intermetallic LaAu2 in #189 was studied in ML-r2SCAN, where its energy of cohesion equals 4.5 eV atom⁻¹. copper indium telluride (CuInTe) in #139 was studied in ML-r2SCAN+rVV10, where its energy of cohesion equals 3.2 eV atom⁻¹. Within ML-r2SCAN+rVV10, intermetallic CaAl5 in #191 is found to have an energy of cohesion of 3.7 eV atom⁻¹. Within ML-r2SCAN, intermetallic TiRuRh2 in #123 is found to have an energy of cohesion of 6.0 eV atom⁻¹. intermetallic Pd2Cu8AgCr13 in #10 was studied in ML-r2SCAN, where its energy of cohesion equals 3.6 eV atom⁻¹. Within ML-r2SCAN+rVV10, aluminum chromium telluride (AlCr3Te6) in #156 is found to have an energy of cohesion of 3.4 eV atom⁻¹. Within ML-r2SCAN, lithium cadmium fluoride (Li2Cd3F8) in #12 is found to have an energy of cohesion of 3.6 eV atom⁻¹. Within ML-r2SCAN, Li3ScSb4 in Fmm2 is found to have an energy of cohesion of 2.9 eV atom⁻¹. hafnium rhodium antimonide (Hf2Rh3Sb) in #166 was studied in ML-r2SCAN, where its energy of cohesion equals 6.1 eV atom⁻¹. Ti2TaO3 in Pc was studied in ML-r2SCAN, where its energy of cohesion equals 6.9 eV atom⁻¹. intermetallic SrCa2Al4Pd5 in #187 was studied in ML-r2SCAN, where its energy of cohesion equals 4.2 eV atom⁻¹. Within ML-r2SCAN, Se2SiZn in #14 is found to have an energy of cohesion of 3.3 eV atom⁻¹.